Q: What does ML-r2SCAN give for amorphous Si47Ge23Se15S15 (remark: a learned potential made the glass)?
A: The static relative permittivity εr is 13.0.

Q: What does ML-r2SCAN give for amorphous Si70Sc20B10 oxide (remark: a learned potential made the glass)?
A: The static relative permittivity εr is 5.49.

Task: estimate the ML-r2SCAN result for amorphous Ta51Ni28Hf21 oxide (remark: a learned potential made the glass).
Answer: static relative permittivity εr 17.6

Q: What does ML-r2SCAN give for a-Te22.4Ge6.4La2.7Nb2O66.6 (remark: a learned potential made the glass)?
A: The static relative permittivity εr is 18.9.